Within ML-r²SCAN with hybrid band edges, amorphous Zr0.8Si0.2O2 on GaSb (remark: a learned potential made the glass; this method failed a lab check) is found to have an electron barrier height of 2.0 eV.
Within ML-r²SCAN+rVV10, Fm-3m NbN(100) on Pnma GeS(100), fit 2 (remark: this method failed a lab check) is found to have a work per unit area to separate the interface into two free surfaces of 0.9 J/m^2.